Surrogate-model predictions

## HfO2 in Pca21, Ta on Hf's site next to Ti on Hf's site
ML-predicted HSE06 results
remark: shallow levels aren't counted
ε(+2/+1) above the valence band maximum: 0.38 eV